Approximate values: calculated results with some random noise added.

In approximate DFT-r2SCAN, the upper bound on the 3D migration barrier associated with V_{O}-mediated S_{O} diffusion in rutile TiO2 (P4_2/mnm, No. 136, 2+ charge state) is 2.10 eV.
For a system consisting of Co_{i} migration in θ-Al2O3 (C2/m, No. 12, neutral charge state, unpaired electrons: 1), the approximate DFT-r2SCAN upper bound on the 3D migration barrier is 1.71 eV.
Approximate DFT-r2SCAN puts the upper bound on the 3D migration barrier for Ti_{i} migration in rutile GeO2 (P4_2/mnm, No. 136, 2+ charge state) (remark: At the highest saddle the closed shell isn't the lowest electronic state) at 2.1 eV.
In the approximate DFT-r2SCAN description of H_{i} migration in orthorhombic YF3 (Pnma, No. 62, 1+ charge state), the upper bound on the 3D migration barrier is 0.55 eV.
With approximate DFT-r2SCAN, the upper bound on the 3D migration barrier for Pt migration by the interstitial mechanism in BeO (P63mc, wurtzite, charge 0) is about 1.20 eV.
With the approximate DFT-r2SCAN functional, the upper bound to the energy barrier for 2D migration in the (0 1 0) plane for Ti_{i} migration in ordered ferroelectric Hf0.5Zr0.5O2 (Pc, No. 7, 2+ charge state, unpaired electrons: 2) (remark: r2SCAN's barrier changed by +0.37 eV from the smaller supercell to the larger, so it may not be converged in the cell's size; If the spin changes on the way, to 0 unpaired electrons, the barrier in r2SCAN could be as low as 2.49 eV; If the spin changes on the way, to 0 unpaired electrons, the barrier in HSE06 could be as low as 2.69 eV) works out to 3.3 eV.
Estimated upper bound on the 3D migration barrier for Br_{i} migration in rhombohedral YOF (R-3m, No. 166, 1- charge state) (remark: In r2SCAN a form with the displaced host atom further from the guest, or the host further rearranged, lies up to 0.3 eV below the lowest compact form) (approximate DFT-r2SCAN): about 2.79 eV.
Here the upper bound on the 3D migration barrier for Sn migration by the vacancy mechanism in TiSi2 (Fddd, C54, on Ti's site, paired with a vacancy of Ti) is given by approximate DFT-r2SCAN as about 4.32 eV.
The approximate DFT-r2SCAN functional places the upper bound on the 3D migration barrier for Al_{i} migration in zircon-type ZrSiO4 (I4_1/amd, No. 141, 3+ charge state) at about 2.0 eV.
With approximate DFT-r2SCAN, the upper bound on the 3D migration barrier for Te migration by the vacancy mechanism in InGaAs2 (P-4m2, ordered zinc-blende, on As's site, paired with a vacancy of As, charge +2) (remark: The guest and the vacancy have formal charges of one sign, so they may repel, and be kept together only by the definition; In r2SCAN, at the highest saddle, a mostly filled level lies 0.22 eV above the host's conduction edge, so with that method's gap the defect may not hold this charge there) is about 3.00 eV.
Applied to He migration by the interstitial mechanism in YOF (R-3m, rhombohedral, charge 0), approximate DFT-r2SCAN gives the upper bound on the 3D migration barrier as 2.2 eV.
For Zn migration by the interstitial mechanism in ZrSiO4 (I41/amd, zircon-type, charge +2), approximate DFT-r2SCAN gives the upper bound on the 3D migration barrier as about 2.61 eV.
In the approximate DFT-r2SCAN description of Co_{i} migration in rutile SnO2 (P4_2/mnm, No. 136, 2+ charge state, unpaired electrons: 3), the upper bound on the 3D migration barrier is about 1.69 eV.
Checked the approximate DFT-r2SCAN upper bound to the energy barrier for 2D migration in the (1 0 0) plane for V_{Zr}-mediated Nb_{Zr} diffusion in monoclinic ZrO2 (P2_1/c, No. 14, 3- charge state) and got about 3.3 eV.
Checked the approximate DFT-r2SCAN upper bound on the 3D migration barrier for Pd migration by the interstitial mechanism in HfZrO4 (Pc, ordered ferroelectric, charge 0) and got 1.89 eV.
